## Rb2RuO4 [P21/c], (10-2) surface, from the bulk band edges
ML-DFT-r2SCAN results
ionization potential: 3.94 eV

## La3MgO7 [P21/m], (12-1) surface, from the bulk band edges
ML-DFT-HSE06 results
ionization potential: 6.14 eV